Estimates for ideal, clean interfaces

With ML-r2SCAN+rVV10, we obtain for a tetragonal Ta2Si(101)/hexagonal CdS(11-20) stack (remark: this method failed a lab check: work of separation) a work of separation of 1.94 J/m². Calculations on Pbam Ca2SnO4(010) on Pnma CaSc2O4(100) with ML-r2SCAN+rVV10 yield a work of separation of 1.81 J/m². With ML-r2SCAN+rVV10, we obtain for an orthorhombic NiGe(011)/tetragonal Sr4P2O(110) stack (remark: this method failed a lab check: work of separation) a work of separation of 1.05 J/m². With ML-r2SCAN+rVV10, we obtain for a cubic FeCo(110)/trigonal BaMg2Sb2(0001) stack (remark: this method failed a lab check: work of separation) a work of separation of 1.79 J/m².